Sr0.5Pb0.5TiO3/KNb0.75Sb0.25O3 on KNbO3(001) by an ML model of a dielectric-dependent hybrid with spin–orbit coupling (remark: this method failed a lab check) → valence band offset ΔE_v (positive if lower in KNb0.75Sb0.25O3) 1.12 eV
amorphous Sb42Ga18As11Se29 by ML-r²SCAN+D3 (remark: a learned potential made the glass) → predicted band gap E_g excluding band-tail states 1.21 eV